## Ba1 H4 S3 in I4/mmm
ML-r2SCAN+rVV10 results
hole effective mass mp*: 1.51 m₀

## B3 Na2 Nb1 O8 in P2_1/c
ML-DFT (r2SCAN) results
hole effective mass mp*: 10.9 m₀

## Sr2Mn2PbO8 in C2/m
ML-r2SCAN+U results
hole effective mass mp*: 4.5 m₀

## Cl4 Co1 Na1 in C2/c
ML-r2SCAN+U+rVV10 results
hole effective mass mp*: 5.2 m₀

## Mg1 S4 Zn3 in R3m
an ML model of a calculation of effective masses (r2SCAN on HSE06's structure, without spin-orbit coupling) results
avg. mh*: 1.16 m₀

## Pt7H12N2O6 in C2/c
ML-r2SCAN+rVV10 results
hole effective mass mp*: 1.45 m₀

## K3Sr2NpS6 in C2/m
ML-r2SCAN+rVV10 results
hole effective mass mp*: 10.0 m₀

## Cl4 Co1 Na1 Tl1 in I-4
ML-r2SCAN+U+rVV10 results
hole effective mass mp*: 4.1 m₀

## K3AsI3F3 in Pm
ML-DFT (r2SCAN) results
hole effective mass mp*: 2.36 m₀

## Ba2 In11 K3 Te18 in I222
ML-r2SCAN+rVV10 results
hole effective mass mp*: 1.44 m₀

## Al1 F2 S2 in P2/c
ML-r2SCAN+rVV10 results
hole effective mass mp*: 1.71 m₀

## C14H11Br2Cu2N5 in P-1
ML-r2SCAN+rVV10 results
hole effective mass mp*: 11.3 m₀

## Ag2MgCrF7 in Imma
ML-r2SCAN+U results
hole effective mass mp*: 14.5 m₀

## C2H12Cl6N6Pb in Cmmm
ML-r2SCAN+rVV10 results
hole effective mass mp*: 1.34 m₀

## Ba1 Hg1 O7 P2 in Pnma
ML-DFT (r2SCAN) results
hole effective mass mp*: 2.66 m₀

## Ba1 Cd1 F12 Mo2 Na2 in P-31c
ML-r2SCAN+U results
hole effective mass mp*: 24.6 m₀

## Al2 Br6 Ge9 I14 Po2 in P-1
ML-r2SCAN+rVV10 results
hole effective mass mp*: 1.43 m₀

## Al2 Mg1 Se4 in Imm2
ML-r2SCAN+rVV10 results
hole effective mass mp*: 1.33 m₀

## O4 Pt1 Ti1 in I4_1md
ML-r2SCAN+U results
hole effective mass mp*: 2.12 m₀

## Ag1 Cs3 Se2 in R-3c
ML-r2SCAN+rVV10 results
hole effective mass mp*: 4.8 m₀

## Fr2Li2PdS4 in I41/a
ML-DFT (r2SCAN) results
hole effective mass mp*: 2.87 m₀

## Cu8 Ga7 O16 Rh1 in C2/m
ML-DFT (r2SCAN) results
hole effective mass mp*: 4.3 m₀

## C10H12O4 in P-1
ML-r2SCAN+rVV10 results
hole effective mass mp*: 5.5 m₀

## Cs1 F6 Mo1 Pb1 in P3
ML-r2SCAN+U results
hole effective mass mp*: 15.3 m₀